Values estimated by a neural network

BIr₂RhSc [P4/mmm, No. 123] by ML-r2SCAN => plasma frequency 3.7 eV